Learned estimates of DFT results for possibly hypothetical materials:

1. Cr3Si4Te12Mo4W19 (R3m): ML-r2SCAN meta-GGA interband ε2 (1 eV) 12.0
2. Y3N2 (R-3c): ML-r2SCAN meta-GGA interband ε2 (1 eV) 14.7
3. Co13Al11 (P4/mmm): ML-r2SCAN meta-GGA interband ε2 (1 eV) 26.4
4. CrMnCuC (R3m): ML-r2SCAN meta-GGA interband ε2 (1 eV) 40.7
5. TbCu4Ru (F-43m): ML-r2SCAN meta-GGA interband ε2 (1 eV) 41.8
6. barium yttrium silver germanide (BaYAgGe3) (Fmmm): ML-r2SCAN meta-GGA interband ε2 (1 eV) 14.2
7. molybdenum silicide (Mo2Si) (I4/mcm): ML-r2SCAN meta-GGA interband ε2 (1 eV) 36.6
8. rhodium copper silicide (RhCuSi) (P4/nmm): ML-r2SCAN meta-GGA interband ε2 (1 eV) 20.7